P2$_1$2$_1$2$_1$ As$_2$O$_5$ (101) with a P2$_1$/m Nb$_2$Se$_3$ (10$\bar{1}$) overlayer; ML-r²SCAN+rVV10 with HSE06 band edges (remark: this method failed a lab check); Schottky barrier to the conduction band 0.55 eV
Cmce Ba$_2$PdF$_6$ (100) with a Pm$\bar{3}$m SmRh (100) overlayer; ML-r²SCAN+rVV10 with HSE06 band edges (remark: this method failed a lab check; 4f levels left out); Schottky barrier to the conduction band 0.94 eV
Cmce BaB$_2$Se$_6$ (001) with a P6$_3$mc MoN (10$\bar{1}$0) overlayer; ML-r²SCAN+rVV10 with HSE06 band edges (remark: this method failed a lab check); Schottky barrier to the conduction band 1.16 eV
Cmc2$_1$ Bi$_2$SiO$_5$ (100) with a Pm$\bar{3}$m MgAg (111) overlayer; ML-r²SCAN+rVV10 with HSE06 band edges (remark: this method failed a lab check); Schottky barrier to the conduction band 0.73 eV